A fitted model's guesses for possibly hypothetical materials (not first-principles results):

When N on O's site in SrGa2Si2O8 (C2/c) (in the growth that favours it most) is calculated with ML-r²SCAN with HSE06 band edges (remark: further charges may be stable), the defect formation energy ΔH$_{D}$,q (q = -1, E$_{F}$ = E$_{V}$) is 5.76 eV.

We ran ML-r²SCAN+rVV10 with HSE06 band edges on interstitial Te in Ge3TeS2 (P3m1) (in the growth that favours it most) (remark: further charges may be stable) and found that its defect formation energy ΔH$_{D}$,q (q = -1, E$_{F}$ = E$_{V}$) is 3.58 eV.

We ran ML-r²SCAN with HSE06 band edges on scandium on the strontium site in SrSc$_{2}$Ge$_{2}$O$_{8}$ (C2/c) (optimal growth conditions for forming the defect) (remark: further charges may be stable) and found that its defect formation energy ΔH$_{D}$,q (q = -1, E$_{F}$ = E$_{V}$) is 7.42 eV.

When zinc-site lithium in ZnZrNb$_{2}$O$_{8}$ (P2) (optimal growth conditions for forming the defect) is calculated with ML-r²SCAN with HSE06 band edges (remark: further charges may be stable), the defect formation energy ΔH$_{D}$,q (q = -1, E$_{F}$ = E$_{V}$) is 2.72 eV.

We ran ML-r²SCAN with HSE06 band edges on calcium-site lithium in ilmenite-type calcium tin oxide (optimal growth conditions for forming the defect) (remark: further charges may be stable) and found that its defect formation energy ΔH$_{D}$,q (q = -1, E$_{F}$ = E$_{V}$) is 3.17 eV.

We ran ML-r²SCAN with HSE06 band edges on a copper vacancy in lanthanum copper oxysulfide (LaCuOS) (P4/nmm) (optimal growth conditions for forming the defect) (remark: further charges may be stable) and found that its defect formation energy ΔH$_{D}$,q (q = -1, E$_{F}$ = E$_{V}$) is 0.68 eV.

We ran ML-r²SCAN+rVV10 with HSE06 band edges on Pt on Al's site in MgAl2Se4 (R-3m) (in the growth that favours it most) (remark: further charges may be stable) and found that its defect formation energy ΔH$_{D}$,q (q = -1, E$_{F}$ = E$_{V}$) is 2.02 eV.

We ran ML-r²SCAN+rVV10 with HSE06 band edges on Se vacancy in AgAlTeSe (Cc) (in the growth that favours it most) (remark: further charges may be stable) and found that its defect formation energy ΔH$_{D}$,q (q = -1, E$_{F}$ = E$_{V}$) is 3.42 eV.

We ran ML-r²SCAN+rVV10 with HSE06 band edges on an interstitial hydrogen atom in Ba$_{2}$GeS$_{4}$ (Aea2) (optimal growth conditions for forming the defect) (remark: further charges may be stable) and found that its defect formation energy ΔH$_{D}$,q (q = -1, E$_{F}$ = E$_{V}$) is 3.99 eV.

We ran ML-r²SCAN+rVV10 with HSE06 band edges on an interstitial hydrogen atom in antimony(III) oxyfluoride (SbOF) (Pnma) (optimal growth conditions for forming the defect) (remark: further charges may be stable) and found that its defect formation energy ΔH$_{D}$,q (q = -1, E$_{F}$ = E$_{V}$) is 4.48 eV.

We ran ML-r²SCAN with HSE06 band edges on S on Cd's site in Mg3CdS4 (P-43m) (in the growth that favours it most) (remark: further charges may be stable) and found that its defect formation energy ΔH$_{D}$,q (q = -1, E$_{F}$ = E$_{V}$) is 4.64 eV.

We ran ML-r²SCAN with HSE06 band edges on an interstitial hydrogen atom in RuPS (P2$_{1}$/c) (optimal growth conditions for forming the defect) (remark: further charges may be stable) and found that its defect formation energy ΔH$_{D}$,q (q = -1, E$_{F}$ = E$_{V}$) is 3.13 eV.